Rough figures, taken from calculations and perturbed at random

approximate HSE06 gives a nearest-neighbor pair of an oxygen vacancy and a vacancy on the oxygen site in rutile GeO2 a binding energy in the neutral charge state of 2 eV.
approximate HSE06 gives a single Zn atom replacing Ga and the S_As substitutional defect on neighbouring sites in zinc-blende GaAs a binding energy of the pair in charge state 0 of 0.6 eV.
approximate HSE06 gives germanium at a carbon site next to a magnesium atom occupying a carbon site in C [Fd-3m] a charge-conserving binding energy for Ge_C(0) + Mg_C(-1) → Ge_C–Mg_C(-1) of 0.72 eV.
approximate HSE06 predicts that the 1NN complex of the Si_Ga substitutional defect with the N_i defect in wurtzite GaN has a complex binding energy for total charge +2 of -0.29 eV.
approximate HSE06 predicts that a nearest-neighbor pair of substitutional La on the Hf sublattice and La replacing a Hf atom in HfO2 [Pca21] (remark: the host may rearrange around La_Hf–La_Hf(+1); the host may rearrange around La_Hf(+1)) has an energy lowering upon pairing, La_Hf(0) + La_Hf(+1) → La_Hf–La_Hf(+1) of 0.34 eV.
approximate HSE06 predicts that the F_O-N_O pair in monoclinic Ga2O3 has a binding energy (attraction positive) for F_O(+1) + N_O(+1) → F_O–N_O(+2) of -0.37 eV.
approximate HSE06 gives O at a site normally held by N and one C atom in place of a host N atom side by side in orthorhombic Si2N2O an energy gain upon C_N(0) + O_N(+1) → C_N–O_N(+1) of -0.07 eV.
approximate HSE06 predicts that a nearest-neighbor pair of tin replacing a gallium atom and fluorine on the oxygen site in InGaZnO4 [P2/m] (an ordered alloy) has a pair binding energy at total charge +2 of -0.71 eV.
approximate HSE06 predicts that the nearest-neighbour configuration of Mg at a site normally held by Al and Ca on the La sublattice in rhombohedral LaAlO3 has a binding energy in the neutral charge state of 0.62 eV.
approximate HSE06 gives the first-neighbour pair formed by Hf on the Al sublattice and Y substituting for Al in α-Al2O3 a binding energy (positive if they attract) (Hf_Al(0) + Y_Al(0) → Hf_Al–Y_Al(0)) of 0.51 eV.
approximate HSE06 predicts that the nearest-neighbour pair of one S atom in place of a host As atom and Be at a site normally held by Ga in In0.5Ga0.5As, with In and Ga in alternate (001) planes (the real alloy is mostly random) has a binding energy for all-neutral constituents of 0.94 eV.
approximate HSE06 gives substitutional In on the Si site directly beside P at a site normally held by Si in silicon a complex binding energy, In_Si(-1) + P_Si(+1) → In_Si–P_Si(0) of 0.95 eV.
approximate HSE06 predicts that fluorine in place of one oxygen atom next to titanium substituting for magnesium in MgO [Fm-3m] has a defect-pair binding energy for F_O(+1) + Ti_Mg(0) → F_O–Ti_Mg(+1) of -0.31 eV.
approximate HSE06 gives Be at a site normally held by Si paired with As occupying one Si site at nearest-neighbour distance in 4H-SiC [P63mc] a binding energy (positive if they attract) (As_Si(+1) + Be_Si(-1) → As_Si–Be_Si(0)) of 0.59 eV.
approximate HSE06 predicts that the 1NN complex of Ti at a site normally held by Si with the Si-on-N substitution in beta-Si3N4 has a complex binding energy, Si_N(+1) + Ti_Si(-1) → Si_N–Ti_Si(0) of 1.03 eV.
approximate HSE06 gives Nb on Zr's site next to interstitial O in monoclinic ZrO2 [P21/c] a binding energy (positive if they attract) (between neutral defects) of 1.59 eV.